ML-r2SCAN with HSE06 band edges gives interstitial H in Sr2MgGe2O7 [P-421m] (in the growth that favours it most) (remark: further charges may be stable) an E_form (EF at midgap) of 0.59 eV. ML-r2SCAN with HSE06 band edges predicts that Co on Ge's site in Sc3In2Ge5Sb5O30 [P-1] (in the growth that favours it most) (remark: further charges may be stable) has an E_form (EF at midgap) of 1.47 eV. ML-r2SCAN with HSE06 band edges gives Tb on Hg's site in Cu6Hg3As4S12 [R3] (in the growth that favours it most) (remark: further charges may be stable) an E_form (EF at midgap) of 1.54 eV. ML-r2SCAN+rVV10 with HSE06 band edges gives a Pm-on-Ba substitution in Ba3La2Sb4 [#146] (Δμ at the growth limit of lowest defect ΔHf) (remark: further charges may be stable) an E_form (EF at midgap) of 0.17 eV. ML-r2SCAN with HSE06 band edges gives a Se-on-P substitution in Sr3P14 [#14] (Δμ at the growth limit of lowest defect ΔHf) (remark: further charges may be stable) an E_form (EF at midgap) of 1.83 eV. ML-r2SCAN+rVV10 with HSE06 band edges predicts that a La-on-Cs substitution in Cs5Ag3S4 [#63] (Δμ at the growth limit of lowest defect ΔHf) (remark: further charges may be stable) has an E_form (EF at midgap) of 2.28 eV. an ML model of the study of a defect (r2SCAN, against HSE06's band edges) gives H at an interstitial site in Tm3GaO6 [#36] (remark: further charges may be stable) an E_form (mid-gap Fermi level, growth conditions favoring the defect) of 1.03 eV. an ML model of the study of a defect (r2SCAN, against HSE06's band edges) gives Cd at an interstitial site in ordered Ge0.75Si0.25 [#115] (remark: further charges may be stable) an E_form (mid-gap Fermi level, growth conditions favoring the defect) of 3.38 eV. ML-r2SCAN with HSE06 band edges gives an In vacancy in Y3In5S12 [#12] (Δμ at the growth limit of lowest defect ΔHf) (remark: further charges may be stable) an E_form (EF at midgap) of 1.83 eV. ML-r2SCAN with HSE06 band edges predicts that a Sb-on-Te antisite defect in Ge5Sb2Te5 [#156] (Δμ at the growth limit of lowest defect ΔHf) (remark: further charges may be stable) has an E_form (EF at midgap) of 0.01 eV. ML-r2SCAN with HSE06 band edges predicts that a K-on-Ba substitution in BaZn2Si2O7 [#63] (Δμ at the growth limit of lowest defect ΔHf) (remark: further charges may be stable) has an E_form (EF at midgap) of 0.22 eV. ML-r2SCAN+rVV10 with HSE06 band edges gives Mg on In's site in InAs [P63mc] (in the growth that favours it most) (remark: further charges may be stable) an E_form (EF at midgap) of 0.51 eV. ML-r2SCAN with HSE06 band edges predicts that a Li-on-Mg substitution in ordered Mg0.8Zn0.2O [#12] (Δμ at the growth limit of lowest defect ΔHf) (remark: further charges may be stable) has an E_form (EF at midgap) of -0.59 eV. ML-r2SCAN with HSE06 band edges predicts that a Cu-on-C substitution in B44C3 [#1] (Δμ at the growth limit of lowest defect ΔHf) (remark: further charges may be stable) has an E_form (EF at midgap) of 2.69 eV. ML-r2SCAN with HSE06 band edges gives F on S's site in Mg6Se5S [C2/m] (in the growth that favours it most) (remark: further charges may be stable) an E_form (EF at midgap) of 0.27 eV. ML-r2SCAN with HSE06 band edges gives a Ca-on-Po substitution in NaCl-type MgPo (Δμ at the growth limit of lowest defect ΔHf) (remark: further charges may be stable) an E_form (EF at midgap) of 1.61 eV. ML-r2SCAN+rVV10 with HSE06 band edges predicts that a F-on-Te substitution in ordered SnTe0.25S0.75 [#160] (Δμ at the growth limit of lowest defect ΔHf) (remark: further charges may be stable) has an E_form (EF at midgap) of 0.75 eV. ML-r2SCAN+rVV10 with HSE06 band edges gives In vacancy in Ba5In4Te4S7 [Imm2] (in the growth that favours it most) (remark: further charges may be stable) an E_form (EF at midgap) of 1.59 eV. an ML model of the study of a defect (r2SCAN, against HSE06's band edges, with one trapped carrier's self-interaction removed) predicts that H at an interstitial site in SiO2 [#92] (remark: further charges may be stable) has an E_form (mid-gap Fermi level, growth conditions favoring the defect) of 1.89 eV. ML-r2SCAN+rVV10 with HSE06 band edges gives a Si-on-S antisite defect in AgAlSiS4 [#82] (Δμ at the growth limit of lowest defect ΔHf) (remark: further charges may be stable) an E_form (EF at midgap) of 3.87 eV. an ML model of the study of a defect (r2SCAN, against HSE06's band edges) gives H at an interstitial site in Bi2Mo3O12 [#14] (remark: further charges may be stable) an E_form (mid-gap Fermi level, growth conditions favoring the defect) of -0.13 eV. an ML model of the study of a defect (r2SCAN, against HSE06's band edges) gives a Sm-on-Hf substitution in Hf3O3N2 [#63] (remark: further charges may be stable) an E_form (mid-gap Fermi level, growth conditions favoring the defect) of 1.69 eV. ML-r2SCAN+rVV10 with HSE06 band edges predicts that interstitial H in Ca2AuSb [Fm-3m] (in the growth that favours it most) (remark: further charges may be stable) has an E_form (EF at midgap) of 1.35 eV. ML-r2SCAN with HSE06 band edges predicts that a Pr-on-Ag substitution in AgGaGeS4 [#82] (Δμ at the growth limit of lowest defect ΔHf) (remark: further charges may be stable) has an E_form (EF at midgap) of 2.38 eV.